Estimates for ideal, clean interfaces

| Crystal | Theory | Remark | Result |
|---|---|---|---|
| I4/mcm Nb5Si3(100) on Pm-3m K3AuO(100) | ML-r²SCAN+rVV10 | this method failed a lab check: work of separation | interface separation energy 2.05 J/m2 |
| Fm-3m Rh₂P(100) grown on Cmcm CaAg(001) | ML-r²SCAN+rVV10 | - | interface separation energy 2.99 J/m2 |
| I4₁/a CaMoO₄(001) grown on Pnma TcP₃(100) | ML-r²SCAN+rVV10 | - | interface separation energy 0.42 J/m2 |
| Ccce AuSn₄(010) grown on P6₃/mmc Re(10-10) | ML-r²SCAN+rVV10 | - | interface separation energy 2.6 J/m2 |
| R-3m Pt₃Te₄(0001) grown on R-3c Al₂O₃(0001) | ML-r²SCAN+rVV10 | this method failed a lab check: work of separation | interface separation energy 0.49 J/m2 |
| Cmcm YSi(001) grown on Cmcm YGe(010) | ML-r²SCAN+rVV10 | - | interface separation energy 1.8 J/m2 |
| Im-3m K(100) grown on I4₁/amd In₂S₃(001) | ML-r²SCAN+rVV10 | this method failed a lab check: work of separation | interface separation energy 1.14 J/m2 |
| Fd-3m CoAl₂O₄(111) grown on Cmc2₁ Zn₂PN₃(100) | ML-r²SCAN+rVV10 | - | interface separation energy 1.27 J/m2 |
| Pm-3m YZn(100) grown on Pca2₁ HfO₂(110) | ML-r²SCAN+rVV10 | this method failed a lab check: work of separation | interface separation energy 2.06 J/m2 |
| I4/mmm TiH₂(112) grown on P4/mmm PdHg(111) | ML-r²SCAN+rVV10 | - | interface separation energy 2.5 J/m2 |
| Pnma NiSi(001) grown on F-43m CuBr(110) | ML-r²SCAN+rVV10 | this method failed a lab check: work of separation | interface separation energy 1.25 J/m2 |
| Pm-3m Ba₃SnO(111) grown on P-3m1 PtSe₂(0001) | ML-r²SCAN+rVV10 | - | interface separation energy 1.43 J/m2 |
| Pm-3m Ni₃Ge(100) grown on P4mm PbTiO₃(100) | ML-r²SCAN+rVV10 | this method failed a lab check: work of separation | interface separation energy 2.48 J/m2 |
| P6/mmm YB₂(10-11) grown on P2₁/m ZrSe₃(001) | ML-r²SCAN+rVV10 | this method failed a lab check: work of separation | interface separation energy 1.57 J/m2 |
| Cmcm HfGe₂(010) grown on R-3m Sb₂Te₃(0001) | ML-r²SCAN+rVV10 | this method failed a lab check: work of separation | interface separation energy 1.06 J/m2 |
| CuPd(110) coating on BaO-terminated BaZrO₃(001) | ML-r²SCAN+rVV10 | this method failed a lab check: a work of adhesion's change between two substrates | work of interfacial separation per unit area 1.04 J/m2 |